These calculated values have been blurred a little, so none is exact

Q: What does approximate HSE06 give for Sc on Hf's site next to Sc on Hf's site in m-HfO2 (remark: the host may rearrange around Sc_Hf–Sc_Hf(+1); the host may rearrange around Sc_Hf(+1))?
A: The complex binding energy, Sc_Hf(0) + Sc_Hf(+1) → Sc_Hf–Sc_Hf(+1) is 1.37 eV.

Q: What does approximate HSE06 give for Si replacing an In atom paired with interstitial F in cubic In2O3 (remark: Si_In–F_i(0) is lower with its parts further apart; Si_In–F_i can rearrange into a lower defect; F_i can rearrange into a lower defect)?
A: The binding energy (positive if they attract) (Si_In(+1) + F_i(-1) → Si_In–F_i(0)) is 0.92 eV.

Q: What does approximate HSE06 give for silicon on the carbon site beside an aluminum atom occupying a silicon site in 4H-SiC?
A: The binding energy associated with Al_Si(-1) + Si_C(+1) → Al_Si–Si_C(0) is 0.87 eV.

Q: What does approximate HSE06 give for a H_i interstitial beside the oxygen vacancy in cuprite Cu2O (remark: the atom fills the vacancy)?
A: The binding energy (positive if they attract) (Fermi level at the valence band's top) is 0.61 eV.

Task: estimate the approximate HSE06 result for F on O's site in C-type Sc2O3.
Answer: energy of the +1/0 transition below the conduction band bottom 0.45 eV

Task: estimate the approximate HSE06 result for the As_C-C_i complex in diamond.
Answer: binding energy at E_F = the conduction band's bottom 5.17 eV

Task: estimate the approximate HSE06 result for a Cl atom occupying an O site next to Ge at a Ga site in β-Ga2O3.
Answer: binding energy (positive if they attract) (between neutral defects) -0.75 eV

Task: estimate the approximate HSE06 result for zinc on the aluminum site beside a carbon atom occupying an aluminum site in α-Al2O3.
Answer: binding energy (positive if they attract) (C_Al(+1) + Zn_Al(-1) → C_Al–Zn_Al(0)) 1.08 eV

Task: estimate the approximate HSE06 result for the first-neighbour pair formed by a single Ga vacancy and the H_i defect in wurtzite GaN.
Answer: neutral-state association energy 5.38 eV

Q: What does approximate HSE06 give for the nearest-neighbour configuration of the V_O defect and C on the N sublattice in sinoite (Si2N2O)?
A: The equilibrium binding energy at the conduction band's bottom is -1.03 eV.

Q: What does approximate HSE06 give for Ge migration by the interstitial mechanism in HfZrO4 (Pc) (ordered ferroelectric, charge +4)?
A: The long-range migration barrier (along [1 0 0]) is 2.64 eV.

Task: estimate the approximate r2SCAN result for Cr migration by the interstitial mechanism in GeO2 (P3121) (α-quartz, charge +3, unpaired electrons: 3).
Answer: activation energy for migration (along [0 0 1]) 0.97 eV